Machine-learning estimates for possibly hypothetical materials (not calculations)

Task: estimate the ML-r²SCAN+rVV10 result for C6H4Cl2O2NiS (space group Pmma).
Answer: mean field temperature 53 K

Task: estimate the ML-r²SCAN result for intermetallic VSc12 (space group Im-3).
Answer: mean field temperature 462 K